Surrogate-model predictions

{"formula": "P63/mcm Hf5Si3(10-10) on I4/m Ga2Te5(101)", "xc": "estimated r2SCAN+rVV10", "remark": "this method failed a lab check: work of separation", "work of interfacial separation [J m-2]": 2.73}
{"formula": "orthorhombic NaAlF₄ (010) covered by cubic Cu₃Au (110)", "xc": "estimated r2SCAN+rVV10", "remark": "this method failed a lab check: work of separation", "work of interfacial separation [J m-2]": 0.54}
{"formula": "tetragonal Na₂HgO₂ (001) covered by orthorhombic AlGaN₂ (100) [wurtzite (11-20)]", "xc": "estimated r2SCAN+rVV10", "work of interfacial separation [J m-2]": 0.73}
{"formula": "tetragonal Ta₂Ni (211) covered by bcc K (111)", "xc": "estimated r2SCAN+rVV10", "work of interfacial separation [J m-2]": 1.13}
{"formula": "rhombohedral NaErS₂ (10-14) covered by cubic Cu₃TaS₄ (100)", "xc": "estimated r2SCAN+rVV10", "work of interfacial separation [J m-2]": 0.84}
{"formula": "cubic CsH (110) covered by tetragonal CuInSe₂ (101)", "xc": "estimated r2SCAN+rVV10", "work of interfacial separation [J m-2]": 0.79}
{"formula": "orthorhombic YSi (001) covered by orthorhombic CoGe₂ (110)", "xc": "estimated r2SCAN+rVV10", "work of interfacial separation [J m-2]": 2.74}
{"formula": "Ti (0001)/B-terminated AlB₂ (0001) stack", "xc": "estimated r2SCAN+rVV10", "remark": "this method has passed no lab check, and failed one on pairs that react", "work of separation (WoS) [J m-2]": 6.42}
{"formula": "Pm-3m ScPd3(100) on Fm-3m HoTe(100)", "xc": "estimated r2SCAN+rVV10", "work of interfacial separation [J m-2]": 2.41}
{"formula": "I4/mmm VNi3(001) on Pm-3m Po(100)", "xc": "estimated r2SCAN+rVV10", "work of interfacial separation [J m-2]": 2.45}
{"formula": "tetragonal NbPd₃ (101) covered by CsCl-type ThTe (111)", "xc": "estimated r2SCAN+rVV10", "work of interfacial separation [J m-2]": 3.37}
{"formula": "orthorhombic YGe (001) covered by cubic HoTe (100)", "xc": "estimated r2SCAN+rVV10", "work of interfacial separation [J m-2]": 1.11}